Estimated by a model fitted to DFT

Calculations on the tetragonal YSi2(101)/cubic SrTiO3(100) interface with estimated r2SCAN+rVV10 (remark: this method failed a lab check: work of separation) yield a work of separation of 2 J/m².